Machine-learning estimates, not calculations

V3Si(100)/RuO2(100)
functional: ML-estimated r2SCAN+rVV10
interface separation energy: 5.46 J/m2

MgNb2O6(100)/ZnSnF6(01-12)
functional: ML-estimated r2SCAN+rVV10
interface separation energy: 0.66 J/m2

TiAl3(001)/Nb3Ge(110)
functional: ML-estimated r2SCAN+rVV10
interface separation energy: 4.03 J/m2

Ti3SiC2(0001)/Nb5N6(0001)
functional: ML-estimated r2SCAN+rVV10
interface separation energy: 2.73 J/m2

PtIn2(110)/Zn3P2(100)
functional: ML-estimated r2SCAN+rVV10
remark: this method failed a lab check: work of separation
interface separation energy: 1.41 J/m2

WTe2(001)/PrCuS2(001)
functional: ML-estimated r2SCAN+rVV10
remark: this method failed a lab check: work of separation
interface separation energy: 0.39 J/m2

RbI(100)/SiO2(100) (I-42d)
functional: ML-estimated r2SCAN+rVV10
interface separation energy: 0.72 J/m2

Ta2N(10-10)/IrGe(001)
functional: ML-estimated r2SCAN+rVV10
interface separation energy: 3.77 J/m2

LaMg3(111)/ZrW2(111)
functional: ML-estimated r2SCAN+rVV10
interface separation energy: 3.81 J/m2

Sr2PdO3(001)/MgTi2O5(001)
functional: ML-estimated r2SCAN+rVV10
interface separation energy: 1.14 J/m2

Pnma PdSi(011) on P63/mmc Zr3Al3C5(0001)
functional: ML-estimated r2SCAN+rVV10
interface separation energy: 2.68 J/m2

Mo2B(001)/cubic La(100)
functional: ML-estimated r2SCAN+rVV10
interface separation energy: 2.95 J/m2

Cmcm NbB(001) on P3121 Te(10-10)
functional: ML-estimated r2SCAN+rVV10
remark: this method failed a lab check: work of separation
interface separation energy: 2.24 J/m2

Ni2In3(10-10)/tetragonal BaTiO3(110)
functional: ML-estimated r2SCAN+rVV10
remark: this method failed a lab check: work of separation
interface separation energy: 0.91 J/m2

CuInS2(103)/CuGaSe2(103)
functional: ML-estimated r2SCAN+rVV10
interface separation energy: 1.47 J/m2

Ti8C5(0001)/SnTe(100)
functional: ML-estimated r2SCAN+rVV10
remark: this method failed a lab check: work of separation
interface separation energy: 2.97 J/m2